Predictions of a model fitted to DFT for possibly hypothetical materials (not first-principles results)

When the (0001) surface of Mg6NiAg2 [P-62m] is calculated with ML-DFT-r2SCAN, the specific surface energy is 0.9 J m-2.